SnCd6Ca3Te6S5 [I-4m2] was studied in ML-r²SCAN, where its r2SCAN high-frequency relative permittivity equals 6.09. Within ML-r2SCAN with HSE06's shift, glassy Hf0.8Mg0.13La0.07O1.835 (remark: a learned potential made the glass; this method failed a lab check) is found to have an estimated Tauc gap of 5.56 eV. Within ML-r²SCAN, CaTeO3 [P21/c] is found to have a bulk modulus B of 41.7 GPa. Within ML-r²SCAN, Cs3KSe2O6 [P-3m1] is found to have an estimated E_gap of 4.56 eV.